crystal, space group, system, theory, remark, result
ZnGa2Al, "P4/mmm, No. 123", -, ML-r2SCAN, -, modulus of rigidity 14.0 GPa
ZnSi3B2IrRh3, "Pm, No. 6", "neutral V_Ir center, in the iridium-rich limit", ML-r2SCAN, -, formation energy E_f 2.78 eV
FeCo4Zn2(110), "Cmmm, No. 65", -, ML-r2SCAN, -, surface energy 2.02 J m⁻²
"HfC(100)/BeO(10-10) stack, lattice match 3", -, -, ML-r2SCAN+rVV10 with HSE06 band edges, this method failed a lab check, n-type barrier height 5.24 eV
Sr5Ta4O15, "P-3c1, No. 165", -, ML-r2SCAN, -, estimated band gap Eg 3.88 eV
LiGeN, C2/c, -, ML-r2SCAN+rVV10, -, estimated band gap Eg 0.54 eV
amorphous Ge67P13S20, -, -, ML-r2SCAN+rVV10, a learned potential made the glass, formation energy E_f 0.05 eV per atom
Ba2Si3O8, "P21/c, No. 14", P_Si center, ML-r2SCAN with HSE06 band edges, further charges may be stable, E(0/+1) - E_VBM 4.97 eV
CsVSe2(010), "C2/c, No. 15", -, an ML model of the study of adsorption in HSE06+D4 (starting from r2SCAN+rVV10's structures), -, HSE06+D4 adsorption energy of chlorine -0.50 eV
Al4C3(11-20), "R-3c, No. 167", -, ML-r2SCAN, -, E_vac − E_VBM 4.48 eV
amorphous 80HfO2·20TeO2, -, -, ML-r2SCAN+rVV10, a learned potential made the glass, elastic modulus (E) 116 GPa
PdSO4, Cc, -, ML-r2SCAN+rVV10, -, hole effective mass 5.6 m0
AlSb/GaAs0.0625Sb0.9375 on Hg0.375Zn0.625Se(001), -, -, ML-HSE06 with spin–orbit coupling, this method failed a lab check, barrier height for electrons going from AlSb to GaAs0.0625Sb0.9375 0.04 eV
Cd0.125Mg0.875Se0.875Te0.125/InP on GaSb(001), -, -, ML-HSE06 with spin–orbit coupling, this method failed a lab check, barrier height for electrons going from Cd0.125Mg0.875Se0.875Te0.125 to InP -0.76 eV
Ti3Ru4Ge, Pmmm, (001) surface, ML-RPBE, -, RPBE-calculated adsorption energy E_ads for CH3 0.36 eV
Mg8PbSn7N16, "R-3m, No. 166", -, ML-HSE06, -, estimated band gap Eg 2.55 eV
Tl2Sb4Te13As4S2, "P213, No. 198", -, ML-r2SCAN and r2SCAN+rVV10, -, optical permittivity ε_opt 16.6
Fe2Rh, Cmcm, (011) surface, ML-RPBE, -, Ead of O using RPBE -0.45 eV
ZnFe9Ge3Os3, "Pm-3m, No. 221", -, ML-r2SCAN, without LO-TO splitting, maximum zone-center phonon frequency (no LO-TO splitting) 289 1/cm
In0.25Al0.75As/InP0.3125Sb0.6875 on InAs0.625P0.375(001), -, -, ML-HSE06 with spin–orbit coupling, this method failed a lab check, barrier height for holes going from In0.25Al0.75As to InP0.3125Sb0.6875 -0.88 eV
BaSrZnSO6, "P42/nnm, No. 134", -, ML-r2SCAN+rVV10, -, modulus of rigidity 79 GPa
amorphous Ta71Ti22Sr7 oxide, -, -, ML-r2SCAN+rVV10, a learned potential made the glass, material density 6.78 g/cc
Mn2Ni5S3, "Cmc21, No. 36", -, ML-r2SCAN, -, free-carrier plasma frequency 1.69 eV
VRu2AlB4, Pmmm, (001) surface, ML-r2SCAN, -, surface energy 2.02 J m⁻²
Be2Fe/Ge(111) interface, -, -, ML-r2SCAN with HSE06 band edges, this method failed a lab check, n-type barrier height 0.57 eV
2L-CuTe2Cl, -, -, ML-r2SCAN+rVV10, this method failed a lab check, interfacial work of separation 0.329 J m⁻²
amorphous Ge13Si8Te79, -, -, ML-r2SCAN+D3, a learned potential made the glass, estimated energy gap excluding band tails 0.99 eV
amorphous As36Ga13Si4S47, -, -, an ML model of a learned potential, -, mass density ρm 3.35 g/cc
"InAs0.8125P0.1875–MgSe heterointerface, coherently strained to (001)-oriented InP", -, -, ML-HSE06 with spin–orbit coupling, this method failed a lab check, barrier height for holes going from InAs0.8125P0.1875 to MgSe 1.85 eV
Gd3NbO7, "Pnma, No. 62", -, ML-r2SCAN, -, modulus of rigidity 74 GPa
ZnTi(BO3)2, "C2/m, No. 12", -, "ML-r2SCAN, quasi-harmonic to first order", -, mean linear thermal expansion coefficient at room temperature from r2SCAN 8.3 ×10⁻⁶ K⁻¹
Ni2AlO4, "Imma, No. 74", -, ML-r2SCAN+U, without LO-TO splitting, maximum zone-center phonon frequency (no LO-TO splitting) 722 1/cm